Formula	Space group	Case	Method	Remark	Result
La₂MgAu₃Zn₄	P4̄m2	-	ML-r²SCAN	-	bulk modulus B0 83 GPa
bilayer NbS₂I₂	-	-	ML-r2SCAN+rVV10	this method failed a lab check	work of separation 0.225 J m⁻²
LiCaCoF6	P-31c	F migration by the vacancy mechanism, charge: -1, path: the easiest	ML-HSE06 on a learned potential's paths	-	migration energy 0.46 eV
a-Al₂O₃ with a Ti₃Si metal gate	-	-	ML-r²SCAN	a learned potential made the glass; this method failed a lab check	eWF 3.75 eV